Learned estimates of DFT results for real and hypothetical materials.

According to ML-r²SCAN, amorphous B44Mo23W19Y14 (remark: a learned potential made the glass) has a formation energy of -0.06 eV/atom.
At the ML-r²SCAN+rVV10 level, bilayer FeCl3 (remark: this method failed a lab check) shows a work of separation of 0.192 J/m².
At the ML-r²SCAN+rVV10 level, GaAl3P4 [P-43m] shows a hole mass of 0.58 m_e.
At the ML-r²SCAN level, Rb2F5 [P-1] shows a bulk modulus of 19.1 GPa.
At the ML-r²SCAN level, Ga4SiC4 [Pnma] (temperature: 300) shows a mean lattice thermal conductivity with one isotope of each element at 300 K by the Boltzmann equation in r2SCAN of 11.1 W/(m K).
At the ML-r²SCAN+U level, CrCeKO4 [Imma] shows an electron effective mass of 31 electron masses.
According to ML-r²SCAN+rVV10, monolayer GaSe on ZrTe2 has a unrelaxed work of separation of 0.24 J/m².
According to ML-r²SCAN+rVV10 with HSE06 band edges, tellurium-site dysprosium in TeSe2 [R-3m] (remark: further charges may be stable; 4f levels left out) has a transition level above valence band (0/-1) of 0.00 eV.
According to ML-r²SCAN+rVV10 with HSE06 band edges, MgTe(11-20) with a Pt(111) overlayer, coincidence cell 3 (remark: this method failed a lab check) has an electron barrier of 1.56 eV.
According to ML-r²SCAN+rVV10, Tl6Pa4UHf3K2Se24 [P2_1/c] has a hole mass of 3.9 m_e.
At the ML model of an optimally tuned hybrid with spin-orbit coupling level, Y4MgPbK6S12 [P2/m] shows a predicted band gap of 1.92 eV.
According to ML-r²SCAN, La2Sr2O5 [P2_1/m] has an electronic permittivity of 3.80.